1. HfMo2/AlGaAs2(001) Schottky contact: ML-r2SCAN with HSE06 band edges (remark: this method failed a lab check) electron barrier 0.8 eV
2. ZrAs on diamond(001): ML-r2SCAN with HSE06 band edges (remark: this method failed a lab check) electron barrier 4.2 eV
3. NbGa3/GaN(0001) Schottky contact: ML-r2SCAN with HSE06 band edges (remark: this method failed a lab check) electron barrier 1.4 eV
4. ZrPd3/c-BN(110) Schottky contact: ML-r2SCAN with HSE06 band edges (remark: this method failed a lab check) electron barrier 2.8 eV
5. ZrZn2/diamond(111) Schottky contact: ML-r2SCAN with HSE06 band edges (remark: this method failed a lab check) electron barrier 4.0 eV
6. TaRh3 on Si(111): ML-r2SCAN with HSE06 band edges (remark: this method failed a lab check) electron barrier 0.6 eV
7. Y2Au on Si(110): ML-r2SCAN with HSE06 band edges (remark: this method failed a lab check) electron barrier 0.4 eV
8. RuGa/GaP(001) Schottky contact: ML-r2SCAN with HSE06 band edges (remark: this method failed a lab check) electron barrier 1.3 eV